These notes report only estimates from a machine-learned model of what the named methods would give, not calculations or measurements. Some random noise has been added.

Estimated interfacial segregation energy (energy at the preferred interface site, taking the semiconductor interior as zero) for an interface between La2Ni3 and Si(001) containing the N-on-Si substitution (remark: an idealized interface) (ML-estimated r2SCAN): about -2.3 eV.
This section concerns an interstitial Cl atom at the interface that Si(001) forms with VH2 (remark: an idealized interface), whose bulk-to-interface segregation energy in ML-estimated r2SCAN is -3.85 eV.
Density functional theory with ML-estimated r2SCAN puts the dopant segregation energy (best interface site relative to the semiconductor interior, negative if the interface is preferred) for an interstitial Pt atom in the interfacial region of Eu/Si(001) (remark: an idealized interface) at about -7.2 eV.
System: the amorphous Zn0.7Zr0.3O1.3/Si(001) interface with one Ge atom in place of a host Si atom (remark: an idealized interface; a learned potential made the glass); functional: ML-estimated r2SCAN; segregation energy: -0.01 eV.
If ML-estimated r2SCAN is used for the HfIr3 (relaxed from COD 1522740)/Si(001) interface with the Te-on-Si substitution (remark: an idealized interface), the resulting segregation energy per dopant atom is -1.4 eV.
Within the ML-estimated r2SCAN approximation, the interface segregation energy (referenced to the dopant inside the semiconductor, negative if the best interface site attracts it) for a substitutional Sb atom at the Gd3Si5/Ge(001) interface (remark: an idealized interface) takes the value about -1.8 eV.
Density functional theory with ML-estimated r2SCAN puts the interfacial segregation energy for the Cr interstitial at the interface that Si(110) forms with Pt2Si (remark: an idealized interface) at -1.4 eV.
The ML-estimated r2SCAN data give the segregation energy per dopant atom for amorphous PrYO3 on Ge(001) with an interstitial Zn atom at the interface (remark: an idealized interface; a learned potential made the glass) as about -1.1 eV.
We report the ML-estimated r2SCAN interfacial segregation energy for an interstitial Nb atom sitting between the HfSi2 film and the SiGe(001) surface (remark: an idealized interface) as -2.4 eV.
For reference, the ML-estimated r2SCAN segregation energy (energy change on moving the dopant from inside the semiconductor to its most stable interface site) for a single Li interstitial at the buried interface of YGe-covered Si(111) (remark: an idealized interface) is -0.3 eV.
Question: For a substitutional Si atom at the Ge(111) face beneath a layer of Zr5Ge3 (remark: an idealized interface), what is the interface segregation energy in ML-estimated r2SCAN? Answer: 0.0 eV.
For the interfacial dopant segregation energy for Hf at an interstitial site at the Sc/Si(001) interface (remark: an idealized interface), the ML-estimated r2SCAN value is about -1.89 eV.
Based on ML-estimated r2SCAN, the interfacial dopant segregation energy for an interstitial Cl atom located at the Ge(110)/Er3Si5 (AlB2 type with ordered vacancies) boundary (remark: an idealized interface) is estimated at about -5.1 eV.
Within ML-estimated r2SCAN, the dopant segregation energy (positive if the dopant prefers the semiconductor interior to every interface site) for N on a host lattice site placed at the CaSi-on-SiGe(001) interface (remark: an idealized interface) comes to -1.95 eV.
Applied to an interstitial Ru atom in the interfacial region of VGe2/SiGe(110) (remark: an idealized interface), ML-estimated r2SCAN gives the dopant segregation energy (positive if the dopant prefers the semiconductor interior to every interface site) as -2.3 eV.
Property: dopant segregation energy (best interface site relative to the semiconductor interior, negative if the interface is preferred); system: an interstitial Li atom at the plane of contact between TiC and Si(111) (remark: an idealized interface); ML-estimated r2SCAN value: -0.3 eV.
ML-estimated r2SCAN puts the segregation energy (minimum dopant energy over interface sites minus its energy within the semiconductor) for interstitial Ni at the interface that Ge(111) forms with Mo (remark: an idealized interface) at -2.1 eV.
In this work, the segregation energy (energy change on moving the dopant from inside the semiconductor to its most stable interface site) for Bi on the Si sublattice at the boundary between SiGe(001) and a film of Rh2Si (Co2Si type) (remark: an idealized interface) at the ML-estimated r2SCAN level is -0.9 eV.
